formula & space group & system & functional & remark & result \\
\hline
triclinic HgBe₇Te₈ & P1 & hydrogen in an interstitial position & an ML model of the study of a defect (r2SCAN, against HSE06's band edges) & further charges may be stable & ΔE_f of the defect at midgap under optimal growth conditions for its formation 1.58 eV \\
AlSb₀.₃₁₂₅As₀.₆₈₇₅/Ga₀.₉₃₇₅Al₀.₀₆₂₅Sb interface, (001) orientation, at the in-plane lattice constant of GaSb & - & - & ML-HSE06 + spin-orbit coupling & this method failed a lab check & conduction band step from AlAs₀.₆₈₇₅Sb₀.₃₁₂₅ to Al₀.₀₆₂₅Ga₀.₉₃₇₅Sb 0.08 eV \\
rhombohedral Tl₄Se & R3̄m & - & ML-r2SCAN+rVV10 & - & E_form -0.24 eV/atom \\
monolayer GaS on Al(100) & - & - & ML-r2SCAN+rVV10 with HSE06 band edges & this method failed a lab check & n-type Schottky barrier 0.84 eV \\